Machine-learning estimates for possibly hypothetical materials (not first-principles results):

crystal & space group & functional & ωp [eV] \\
\hline
CaLaFeCo4Ge5 & I4/mmm & ML-r²SCAN & 2.58 \\
Tl3Mn2Dy5 & C2/m, No. 12 & ML-r²SCAN & 1.83 \\